These calculated values have been blurred a little, so none is exact

## GeO2 (P42/mnm), Ti substituting Ge and migrating via a Ge vacancy [-4], rutile
approximate HSE06 results
migration energy (along [0 0 1]): 3.66 eV

## wurtzite GaN (P63mc), vacant Ga site and the H interstitial on neighbouring sites
approximate HSE06 results
transition level above valence band (+1/0): 0.63 eV

## 2H-MoS2 (P63/mmc), single H interstitial adjacent to one F atom in place of a host S atom
approximate HSE06 results
+2/0 ionization level above the VBM: -0.67 eV

## garnet Y3Al5O12, interstitial Ru carrying total charge +1, unpaired electrons: 1
approximate r2SCAN results
migration barrier (along [1 1 1]): 1.32 eV

## 2H-AlN, B atom occupying an Al site paired with a Zr_Al substitution
approximate HSE06 results
remark: some electrons of B_Al–Zr_Al(-2) may be the host's own
transition level below conduction band (-1/-2): 0.14 eV

## silicon, indium atom occupying a silicon site beside germanium substituting for silicon
approximate HSE06 results
binding energy (positive if they attract) (Ge_Si(0) + In_Si(-1) → Ge_Si–In_Si(-1)): -0.18 eV

## rhombohedral YOF, interstitial In, q = +3
approximate r2SCAN results
remark: r2SCAN's barrier changed by +0.36 eV from the smaller supercell to the larger, so it may not be converged in the cell's size; In r2SCAN the search met a form with two or more host atoms on other elements' sites, 3.2 eV under the path's top; The lowest form's or the saddle's largest moves, in the smaller cell and then in HSE06, add up to over 0.8 Å, so HSE06's value is less sure
rate-limiting migration barrier (within the (0 0 1) plane): 3.47 eV

## Hf0.5Zr0.5O2 in hafnia's polar orthorhombic form, with Hf and Zr in alternate (001) planes, single W atom replacing Hf adjacent to a single Sr atom replacing Hf
approximate HSE06 results
binding energy (positive if they attract) (Sr_Hf(-2) + W_Hf(+1) → Sr_Hf–W_Hf(-1)): 0.24 eV

## α-quartz SiO2, first-neighbour pair formed by a single C atom replacing O and the F-on-O substitution
approximate HSE06 results
remark: C_O–F_O(-1) has rearranged away from the named sites
binding energy evaluated at the conduction band's bottom: 0.53 eV

## cubic BN, single Si atom replacing B paired with a vacant N site at nearest-neighbour distance
approximate HSE06 results
energy of the +2/+1 transition above the valence band top: 2.74 eV

## diamond-cubic Ge (Fd-3m), C_Ge-O_i complex
approximate HSE06 results
pair binding energy (C_Ge(0) + O_i(0) → C_Ge–O_i(0)): 0.9 eV

## zincite (ZnO), Na on the Zn sublattice paired with substitutional Si on the Zn site at nearest-neighbour distance
approximate HSE06 results
remark: a level of Na_Zn may be missing
binding energy in the neutral charge state: 3.89 eV

## hexagonal La2O3, 1NN complex of an empty O lattice site with the N-on-O substitution
approximate HSE06 results
remark: a level of N_O–v_O may be missing
-1/-2 thermodynamic level below the CBM: -0.1 eV

## α-Al2O3 (R-3c), C_O substitutional defect directly beside a single F atom replacing O
approximate HSE06 results
binding energy of the complex formed via C_O(+2) + F_O(+1) → C_O–F_O(+3): -0.16 eV

## cubic BAs, V_As-V_B pair
approximate HSE06 results
remark: v_As–v_B(-2) can rearrange into a lower defect; v_As–v_B can rearrange into a lower defect; v_As(-1) can rearrange into a lower defect
binding energy (positive if they attract) (v_As(-1) + v_B(-1) → v_As–v_B(-2)): 2.64 eV

## monoclinic Ga2O3, first-neighbour pair formed by a single Ca atom replacing Ga and the Ga vacancy
approximate HSE06 results
remark: Ca_Ga–v_Ga(0) can rearrange into a lower defect; Ca_Ga–v_Ga can rearrange into a lower defect; v_Ga(+1) can rearrange into a lower defect; the host may rearrange around v_Ga(+1); v_Ga can rearrange into a lower defect
complex binding energy, Ca_Ga(-1) + v_Ga(+1) → Ca_Ga–v_Ga(0): 1.2 eV

## β-Si3N4, nearest-neighbour pair of interstitial H and one Ge atom in place of a host Si atom
approximate HSE06 results
E_C − ε(+1/-1): 2.63 eV

## MgO (Fm-3m), vacancy on the Mg sublattice and one F atom in place of a host O atom on neighbouring sites
approximate HSE06 results
+1/0 charge-state transition energy above the VBM: 0.2 eV

## Rh (Fm-3m), Re_Rh + V_Rh complex, fcc
approximate r2SCAN results
hopping barrier for long-range diffusion (in all three dimensions): 2.31 eV

## anatase TiO2 (I41/amd), nearest-neighbour pair of Al substituting for Ti and the Nb-on-Ti substitution
approximate HSE06 results
binding energy (positive if they attract) (Al_Ti(-1) + Nb_Ti(+1) → Al_Ti–Nb_Ti(0)): -0.19 eV

## monoclinic HfO2 (P21/c), Lu replacing a Hf atom next to an extra, interstitial Cu atom
approximate HSE06 results
transition level above valence band (+2/+1): 0.96 eV

## zinc-blende InP (F-43m), single Si atom replacing In next to the Mg_In substitutional defect
approximate HSE06 results
association energy for Mg_In(-1) + Si_In(+1) → Mg_In–Si_In(0): 0.11 eV

## 3C-SiC, complex of a vacancy on the C sublattice and substitutional O on the C site at nearest-neighbour separation
approximate HSE06 results
pair binding energy for a Fermi level at the conduction band's bottom: 1.91 eV

## zinc-blende AlAs, H_i-H_i complex
approximate HSE06 results
energy gain upon H_i(-1) + H_i(+1) → H_i–H_i(0): 2.11 eV

## ZrO2, F_O with a neighbouring V_O carrying total charge +1, tetragonal
approximate HSE06 results
remark: At the highest saddle the closed shell isn't the lowest electronic state
migration enthalpy (within the (0 0 1) plane): 1.52 eV

## cubic In2O3, complex of a Si_In substitution and a F atom at an interstitial site
approximate HSE06 results
remark: the host may rearrange around Si_In–F_i(+1); Si_In–F_i(0) is lower with its parts further apart; Si_In–F_i can rearrange into a lower defect
+1/0 charge-state transition energy above the VBM: 1.45 eV

## TaN (P-6m2), Ru migration by the vacancy mechanism, WC-type, on Ta's site, paired with a vacancy of Ta
approximate r2SCAN results
remark: 2 of the search's elastic bands or relaxations gave no result, which could hide a lower path
migration enthalpy (within the (0 0 1) plane): 3.71 eV

## SiGe, ordered as zinc blende (the real alloy is random), C_Si-C_Si pair
approximate HSE06 results
remark: C_Si–C_Si can rearrange into a lower defect; C_Si(0) can rearrange into a lower defect
binding energy at E_F = the valence band's top: -0.23 eV

## NiSi (Pnma), P_Si + V_Si complex, orthorhombic
approximate r2SCAN results
kinetic barrier to long-range diffusion (at least along [0 1 0]): 1.45 eV

## diamond, complex of the C vacancy and a missing C atom
approximate HSE06 results
stabilization energy of the pair in v_C(0) + v_C(+1) → v_C–v_C(+1): 4.2 eV

## zinc-blende GaP, N_P-V_Ga pair
approximate HSE06 results
remark: N_P–v_Ga(+1) can rearrange into a lower defect; the host may rearrange around N_P–v_Ga(+1); N_P–v_Ga can rearrange into a lower defect; at or just beyond a band edge in HSE06
transition level above valence band (+1/0): 0.24 eV

## C-type Y2O3, 1NN complex of Si on the Y sublattice with the Ge_Y substitutional defect
approximate HSE06 results
pair binding energy at total charge +3: 0.52 eV